Estimated by a model fitted to DFT

## trigonal Ag2F(10-10)/orthorhombic Zr3AlN(021) interface
ML-r2SCAN+rVV10 results
work of separation (WoS): 3.49 J/m^2

## La(111) coating on fluorite-type NiSi2(111)
ML-r2SCAN+rVV10 results
remark: this method has passed no lab check, and failed one on pairs that react
interfacial cleavage energy: 2.79 J/m^2

## cubic CoSi2(111)/hexagonal CuScO2(10-10) interface
ML-r2SCAN+rVV10 results
remark: this method failed a lab check: work of separation
work of separation (WoS): 1.13 J/m^2

## rhombohedral Ti5Al2C3(0001)/trigonal BaMg2Sb2(0001) interface
ML-r2SCAN+rVV10 results
remark: this method failed a lab check: work of separation
work of separation (WoS): 2.19 J/m^2